Task: estimate the ML-DFT-r2SCAN result for intermetallic Fe$_{3}$Mo$_{2}$Pt$_{3}$ in Immm.
Answer: elastic constant (C66) 135 GPa

Task: estimate the ML-DFT-r2SCAN result for intermetallic Ca$_{2}$Ir$_{3}$Ga in R$\bar{3}$m.
Answer: interband ε2 (1.25 eV) 41